Estimates, from a fitted model

For each compound: ML-estimated fusion temperature [kelvins]; ML-estimated volume per atom [Å³]; ML-estimated bulk modulus [GPa]
NiLa, 1138, 22.9, 53
Mg2Cd3S4O, 1520, 21.5, 64
InHf2Sr2N5, 2065, 14.15, 160
NdRb4ICl6, 993, 37.0, 16
PbNi2Cl6, 899, 23.0, 26
CrAs2, 1324, 16.08, 120
Pb44Rb8 (Pm-3n), 588, 34.2, 27
Be2SiBr8, 393, 30.3, 10